Estimated by a model fitted to DFT

Q: What does ML-estimated r2SCAN+rVV10 give for P-3m1 HfTe2(0001) on P42/mnm NiF2(110) (remark: this method failed a lab check: work of separation)?
A: The separation work is 0.3 J m⁻².

Task: estimate the ML-estimated r2SCAN+rVV10 result for Fd-3m Si(100) on Fm-3m LiBr(100).
Answer: separation work 0.4 J m⁻²

Q: What does ML-estimated r2SCAN+rVV10 give for cubic Ca(110) with a hexagonal La(0001) overlayer?
A: The separation work is 1.3 J m⁻².

Task: estimate the ML-estimated r2SCAN+rVV10 result for cubic TbHg(110) with a rhombohedral Ni3C(11-23) overlayer.
Answer: separation work 3.4 J m⁻²

Task: estimate the ML-estimated r2SCAN+rVV10 result for monoclinic ScNbO4(010) with a body-centered tetragonal In(110) overlayer (remark: this method failed a lab check: work of separation).
Answer: separation work 0.4 J m⁻²

Q: What does ML-estimated r2SCAN+rVV10 give for trigonal BaZnO2(01-12) with a SnSe(010) (Cmcm) overlayer?
A: The separation work is 0.9 J m⁻².

Task: estimate the ML-estimated r2SCAN+rVV10 result for cubic Pd3Sn(100) with a hexagonal Hf(10-10) overlayer.
Answer: separation work 4.6 J m⁻²

Task: estimate the ML-estimated r2SCAN+rVV10 result for rhombohedral Ga2O3(10-11) with a cubic LaSe(100) overlayer (remark: this method failed a lab check: work of separation).
Answer: separation work 2.2 J m⁻²

Q: What does ML-estimated r2SCAN+rVV10 give for a Cu(111) coating on ZrO2(111) (baddeleyite type) (remark: this method failed a lab check: a work of adhesion's change between two substrates)?
A: The ideal work of separation (W_sep) is 1 J m⁻².

Task: estimate the ML-estimated r2SCAN+rVV10 result for bcc K(110) with a marcasite-type CuSe2(101) overlayer.
Answer: separation work 1.4 J m⁻²

Q: What does ML-estimated r2SCAN+rVV10 give for WC-type MoP(10-11) with a trigonal Ti3O(10-11) overlayer?
A: The separation work is 4.2 J m⁻².

Task: estimate the ML-estimated r2SCAN+rVV10 result for fcc Pd(100) with a tetragonal MnPd(110) overlayer.
Answer: separation work 3.9 J m⁻²

Task: estimate the ML-estimated r2SCAN+rVV10 result for P42/mnm CrO2(100) on Pm-3m LaCd(100).
Answer: separation work 4 J m⁻²

Task: estimate the ML-estimated r2SCAN+rVV10 result for trigonal ZrTe2(0001) with a cubic LaH2(111) overlayer.
Answer: separation work 1.7 J m⁻²

Q: What does ML-estimated r2SCAN+rVV10 give for cubic K2O(111) with a hexagonal Sr(0001) overlayer (remark: this method failed a lab check: work of separation)?
A: The separation work is 0.5 J m⁻².

Q: What does ML-estimated r2SCAN+rVV10 give for Pm-3m RuAl(110) on Pnma SrCaGe(001) (remark: this method failed a lab check: work of separation)?
A: The separation work is 2 J m⁻².

Q: What does ML-estimated r2SCAN+rVV10 give for tetragonal TiAl(101) with a cubic Ni3Ge(111) overlayer?
A: The separation work is 4 J m⁻².

Task: estimate the ML-estimated r2SCAN+rVV10 result for palmierite-type Ba3P2O8(0001) with a tetragonal Hf2Ge(112) overlayer (remark: this method failed a lab check: work of separation).
Answer: separation work 1.1 J m⁻²

Q: What does ML-estimated r2SCAN+rVV10 give for rhombohedral RbTmO2(0001) with an orthorhombic SrZnO2(100) overlayer?
A: The separation work is 1 J m⁻².

Q: What does ML-estimated r2SCAN+rVV10 give for trigonal SiO2(01-11) with a cubic Ca(110) overlayer (remark: this method failed a lab check: work of separation)?
A: The separation work is 2.4 J m⁻².

Q: What does ML-estimated r2SCAN+rVV10 give for Fm-3m Ag(111) on Pnma YAlO3(100) (remark: this method failed a lab check: work of separation)?
A: The separation work is 0.9 J m⁻².

Q: What does ML-estimated r2SCAN+rVV10 give for R32 Ni3Se2(10-11) on Fm-3m GeTe(100) (remark: this method failed a lab check: work of separation)?
A: The separation work is 1 J m⁻².

Q: What does ML-estimated r2SCAN+rVV10 give for tetragonal InGaSb2(001) [zincblende (100)] with a hexagonal Zr(10-11) overlayer (remark: this method failed a lab check: work of separation)?
A: The separation work is 2.5 J m⁻².

Q: What does ML-estimated r2SCAN+rVV10 give for rhombohedral NaTmS2(0001) with an orthorhombic SnS(100) overlayer?
A: The separation work is 0.3 J m⁻².

Q: What does ML-estimated r2SCAN+rVV10 give for triclinic In4Sn3O12(001) with a hexagonal TiB2(10-11) overlayer (remark: this method failed a lab check: work of separation)?
A: The separation work is 2.9 J m⁻².

Task: estimate the ML-estimated r2SCAN+rVV10 result for L12 NbRh3(111) with a tetragonal W5Si3(101) overlayer.
Answer: separation work 5 J m⁻²

Task: estimate the ML-estimated r2SCAN+rVV10 result for TiSi2(010) (Cmcm) with a tetragonal Ta2Ni(101) overlayer.
Answer: separation work 4.7 J m⁻²

Q: What does ML-estimated r2SCAN+rVV10 give for a Hf(0001) coating on rhenium diboride-type ReB2(11−20) (remark: this method has passed no lab check, and failed one on pairs that react)?
A: The ideal work of separation (W_sep) is 5.4 J m⁻².

Task: estimate the ML-estimated r2SCAN+rVV10 result for cubic ZnSe(110) with a tetragonal Ga2AsP(001) [zincblende (100)] overlayer.
Answer: separation work 0.7 J m⁻²

Q: What does ML-estimated r2SCAN+rVV10 give for cubic InP(100) with a cubic SnF3(100) overlayer?
A: The separation work is 0.7 J m⁻².

Q: What does ML-estimated r2SCAN+rVV10 give for trigonal CaCd2As2(0001) with a cubic PdCu3(111) overlayer (remark: this method failed a lab check: work of separation)?
A: The separation work is 1.6 J m⁻².

Task: estimate the ML-estimated r2SCAN+rVV10 result for monoclinic Sr2B2O5(001) with a rhombohedral LaAlO3(10-14) overlayer.
Answer: separation work 1.4 J m⁻²